cubic ScF₃(110) covered by cubic BeSe(110)
functional: ML-r2SCAN+rVV10 with HSE06 band edges
valence band lineup (BeSe measured from ScF₃): 5.50 eV

melt-quenched amorphous As₂₁Zr₆Sb₅Te₆₈
functional: ML-r2SCAN+rVV10
remark: a learned potential made the glass
E: 20.5 GPa

LiZrON in #63, (010)-oriented surface
functional: ML-r2SCAN+rVV10
E_surf: 0.99 J m-2

CoTa2Ru3 in P4/mmm, (001) surface
functional: ML-r2SCAN
E_surf: 2.68 J m-2